crystal, symmetry, functional, "κL (avg., isotopically pure, 300 K, r2SCAN-BTE) [W/m-K]"
Ca9Te3PbSe7, Cc, ML-r2SCAN, 1.8